Calculated results with some random noise added

- α-Al2O3 (R-3c), Hf on Al's site next to a vacancy of O: approximate HSE06 E_bind ((Hf_Al–V_O)⁰ formed from Hf_Al⁰ + V_O⁰, isolated defects minus complex) 1.66 eV
- monoclinic HfO2 (P21/c), interstitial H next to interstitial O: approximate HSE06 (2+/+) CTL above the VBM 0.27 eV
- 4H-SiC, silicon-carbon pair (Si_C–C_i): approximate HSE06 (remark: Si_C–C_i(+2) has rearranged away from the named sites) (2+/0) CTL above the VBM 1.81 eV